Surrogate-model predictions

At the ML-estimated HSE06 hybrid DFT level, the (P_{O} + Zr_{Al}) complex in corundum (alumina) shows an association energy (Fermi energy at the valence band edge, isolated defects minus complex) of -1.56 eV.

According to ML-predicted HSE06 hybrid DFT, the (Fe_{Ga} + Na_{i}) complex in monoclinic gallium oxide has an association energy (Fe_{Ga} (q = -1) + Na_{i} (q = +1) -> (Fe_{Ga}–Na_{i}) (q = 0), isolated defects minus complex) of 0.67 eV.

According to surrogate HSE06 hybrid DFT, the (Mn_{Sn} + Sb_{Sn}) complex in cassiterite (tin dioxide) has an association energy (neutral defects, isolated defects minus complex) of 0.94 eV.

According to estimated HSE06 hybrid DFT, the (Li_{i} + Li_{i}) complex in m-hafnium oxide has an association energy (neutral defects, isolated defects minus complex) of 0.76 eV.

At the ML-HSE06 hybrid DFT level, the (Cu_{i} + O_{i}) complex in c-silicon shows an association energy (Cu_{i} (q = 0) + O_{i} (q = 0) -> (Cu_{i}–O_{i}) (q = 0), isolated defects minus complex) of 0.24 eV.

At the estimated HSE06 hybrid DFT level, the (B_{Ge} + Be_{i}) complex in alpha-germanium shows an association energy (neutral defects, isolated defects minus complex) of 0.85 eV.

According to ML-estimated HSE06 hybrid DFT, the (La_{Zr} + V_{Zr}) complex in monoclinic HZO (Pc, No. 7) (long-range-ordered alloy) has an association energy (La_{Zr} (q = 0) + V_{Zr} (q = 0) -> (La_{Zr}–V_{Zr}) (q = 0), isolated defects minus complex) of 1.23 eV.

According to estimated HSE06 hybrid DFT, the (Na_{Ga} + Na_{Ga}) complex in zincblende gallium arsenide has an association energy (Na_{Ga} (q = -1) + Na_{Ga} (q = 0) -> (Na_{Ga}–Na_{Ga}) (q = -1), isolated defects minus complex) of 0.56 eV.